Approximate values from a learned model

ML-r²SCAN+U+rVV10 run on lithium indium uranium bromide (LiInUBr₆) (No. 9), at 300 K finished: κ_L (isotopically pure) = 0.320 W m⁻¹ K⁻¹